Machine-learning estimates, not calculations

Q: What does ML-predicted HSE06 give for Ta at a Hf site next to Ti replacing a Hf atom in polar orthorhombic HfO2?
A: The energy gain upon Ta_Hf(-3) + Ti_Hf(-2) → Ta_Hf–Ti_Hf(-5) is -0.55 eV.

Task: estimate the ML-HSE06 result for the Be_i-H_i complex in 3C-SiC.
Answer: binding energy (attraction positive) for Be_i(+2) + H_i(+1) → Be_i–H_i(+3) -0.66 eV

Q: What does surrogate HSE06 give for a Si_Ga substitution beside Ni replacing a Ga atom in wurtzite GaN (P63mc) (remark: shallow levels aren't counted)?
A: The position of the +1/0 level above the VBM is 0.49 eV.

Task: estimate the estimated HSE06 result for the nearest-neighbour pair of S at a site normally held by O and one Ge atom in place of a host Al atom in α-Al2O3.
Answer: binding energy (positive if they attract) (Ge_Al(+1) + S_O(+2) → Ge_Al–S_O(+3)) -0.56 eV